Estimates for ideal, clean interfaces

Task: estimate the surrogate r2SCAN+rVV10 result for P-6m2 MoP(10-11) on P4/nmm AgLaOS(001) (remark: this method failed a lab check: work of separation).
Answer: ideal work of separation 1.92 J/m²

Task: estimate the surrogate r2SCAN+rVV10 result for Cmc21 BaMgF4(010) on P4/nmm SrHBr(001).
Answer: ideal work of separation 0.4 J/m²

Q: What does surrogate r2SCAN+rVV10 give for the PtSi(011)/Ce(111) interface (remark: this method has passed no lab check, and failed one on pairs that react)?
A: The ideal work of separation is 3.34 J/m².

Q: What does surrogate r2SCAN+rVV10 give for hexagonal CrSb(0001) deposited on tetragonal ZrSiSe(001)?
A: The ideal work of separation is 0.85 J/m².

Task: estimate the surrogate r2SCAN+rVV10 result for tetragonal HgCdTe₂(001) [zincblende (100)] deposited on tetragonal Ba₂ZrO₄(001).
Answer: ideal work of separation 0.41 J/m²

Q: What does surrogate r2SCAN+rVV10 give for AuCu3-type TmIn₃(111) deposited on hexagonal Ta₃AlC₂(0001)?
A: The ideal work of separation is 3.53 J/m².

Task: estimate the surrogate r2SCAN+rVV10 result for Fm-3m CaF2(111) on P-3m1 La2O3(01-11).
Answer: ideal work of separation 1.07 J/m²

Q: What does surrogate r2SCAN+rVV10 give for cubic TaC(100) deposited on rock-salt HoAs(100)?
A: The ideal work of separation is 1.17 J/m².

Q: What does surrogate r2SCAN+rVV10 give for tetragonal Hf₂Si(101) deposited on AlB2-type ThNi₂(101̄1)?
A: The ideal work of separation is 3.41 J/m².

Q: What does surrogate r2SCAN+rVV10 give for hexagonal Hf₅Ge₃(101̄0) deposited on cubic ScSe(100)?
A: The ideal work of separation is 1.89 J/m².

Q: What does surrogate r2SCAN+rVV10 give for bcc Cr(100) deposited on orthorhombic SrN₆(011) (remark: this method failed a lab check: work of separation)?
A: The ideal work of separation is 1.55 J/m².

Task: estimate the surrogate r2SCAN+rVV10 result for Pu2C3-type Y₂C₃(100) deposited on tetragonal Ba₂Nb₅O₉(001).
Answer: ideal work of separation 1.9 J/m²